ML-r2SCAN+rVV10 predicts that 2L-Nb2GaS2 (remark: this method failed a lab check) has a work of adhesion of 0.407 J m⁻².
ML-r2SCAN+rVV10 gives Sn5SbTe4 (space group R-3m) a shear modulus of 23.3 GPa.
ML-HSE06+SOC predicts that the In0.6875Ga0.3125As/GaSb interface on a (001) InP substrate (remark: this method failed a lab check) has a valence band step from the second layer to the first layer of -0.78 eV.
ML-HSE gives the (001) surface plane of NaMnPO4 (space group Cmcm) (from the bulk band edges) an ionisation energy of 5.70 eV.